Estimated by a model fitted to DFT

{"compound": "α-quartz SiO2", "system": "Sn_Si substitutional defect and the Ga_O substitutional defect side by side", "method": "ML-estimated HSE06", "remark": "shallow levels aren't counted", "+4/+3 charge-state transition energy above the VBM [eV]": 0.47}
{"compound": "rutile TiO2", "system": "nearest-neighbor pair of a Cu interstitial and Be on the Ti site", "method": "estimated HSE06", "remark": "shallow levels aren't counted", "+3/+2 level relative to the VBM [eV]": 0.29}
{"compound": "hexagonal La2O3", "space_group": "P-3m1", "system": "nearest-neighbor pair of a Sn atom occupying a La site and B on the La site", "method": "ML-HSE06", "remark": "shallow levels aren't counted", "ε(+4/+3) above the valence band maximum [eV]": 0.15}
{"compound": "hexagonal BN", "system": "Ge on B's site next to interstitial Li", "method": "ML-estimated HSE06", "remark": "shallow levels aren't counted", "0/-2 thermodynamic level (from VBM) [eV]": 5.38}
{"compound": "diamond (carbon)", "system": "monovacancy complexed with an interstitial vanadium atom", "method": "surrogate DFT-HSE06", "remark": "shallow levels aren't counted", "(0/-1) level relative to the valence band maximum [eV]": 3.42}
{"compound": "4H-SiC", "system": "complex of one Cu atom in place of a host Si atom and an interstitial F atom at nearest-neighbour separation", "method": "estimated HSE06", "remark": "shallow levels aren't counted", "+1/0 thermodynamic level (from VBM) [eV]": 0.08}
{"compound": "bixbyite Y2O3", "system": "Hf atom occupying an Y site paired with In on the Y site", "method": "estimated HSE06", "remark": "shallow levels aren't counted", "-1/-2 ionization level above the VBM [eV]": 5.52}
{"compound": "zinc-blende ZnSe", "system": "F_i interstitial beside Ti substituting for Zn", "method": "ML-HSE06", "remark": "shallow levels aren't counted", "energy of the +1/0 transition above the valence band top [eV]": 1.38}
{"compound": "polar orthorhombic HfO2", "system": "nearest-neighbor pair of an oxygen vacancy and a B_Hf substitution", "method": "surrogate HSE06", "remark": "shallow levels aren't counted", "-3/-4 charge-state transition energy above the VBM [eV]": 5.66}
{"compound": "zinc-blende SiGe", "space_group": "F-43m", "system": "Ga_Si-Fe_i pair, an ordered alloy", "method": "estimated HSE06", "remark": "shallow levels aren't counted", "0/-1 level relative to the VBM [eV]": 0.87}
{"compound": "α-quartz germanium oxide", "space_group": "P3121, No. 152", "system": "complex of the vanadium interstitial and a B-for-Ge substitution", "method": "surrogate hybrid DFT (HSE06)", "remark": "shallow levels aren't counted", "transition level above valence band (+1/0) [eV]": 4.16}
{"compound": "diamond-cubic Ge", "space_group": "Fd-3m", "system": "C on Ge's site next to Co on Ge's site", "method": "surrogate HSE06", "remark": "shallow levels aren't counted", "transition level above valence band (0/-1) [eV]": 0.39}
{"compound": "β-Ga2O3", "space_group": "C2/m, monoclinic", "system": "defect pair of an interstitial vanadium atom and carbon at the oxygen position", "method": "estimated HSE06", "remark": "shallow levels aren't counted", "transition level above valence band (0/-1) [eV]": 4.01}
{"compound": "molybdenite (MoS2)", "space_group": "P63/mmc", "system": "titanium in place of one molybdenum atom paired with a Zn_Mo substitution", "method": "surrogate HSE06", "remark": "shallow levels aren't counted", "transition level for -1/-2 relative to the VBM [eV]": 0.66}
{"compound": "alpha-Al2O3", "space_group": "R-3c", "system": "Cl_O-P_O complex", "method": "ML-predicted HSE06", "remark": "shallow levels aren't counted", "ε(0/-2) above the valence band maximum [eV]": 7.96}
{"compound": "zinc-blende AlAs", "system": "complex of Li in place of one Al atom and an extra, interstitial N atom", "method": "ML-HSE06", "remark": "shallow levels aren't counted", "-1/-2 ionization level above the VBM [eV]": 1.47}